Estimated by a model fitted to DFT

We ran estimated r2SCAN on Zr interstitial migration in bulk 2H-tungsten diselenide [P6$_{3}$/mmc, no. 194] (singly positive) and found that its migration barrier is 1.86 eV.
We ran ML-r2SCAN on the I–vacancy pair moving on the C sublattice in rock-salt titanium carbide [Fm$\bar{3}$m, no. 225] and found that its migration barrier is 5.51 eV.
When Cd interstitial migration in rhombohedral lithium tantalate [R3c, no. 161] (net charge 0) is calculated with ML-estimated r2SCAN, the migration barrier is 0.92 eV.
We ran surrogate HSE06 on B interstitial migration in orthorhombic disilicon dinitride oxide [Cmc2$_{1}$, no. 36] (net charge 0) and found that its migration barrier is 2.08 eV.